Neural-network predictions for materials that may not exist

[ML-r²SCAN with HSE06's shift] amorphous 34.2Na2O–22.5Al2O3–33.3SiO2–10La2O3 (mol%) (remark: a learned potential made the glass; this method failed a lab check): estimated Tauc gap = 5.61 eV
[ML-r²SCAN with HSE06's shift] amorphous 33.1Ta2O5–28.2La2O3–38.7TiO2 (mol%) (remark: a learned potential made the glass; this method failed a lab check): estimated Tauc gap = 4.57 eV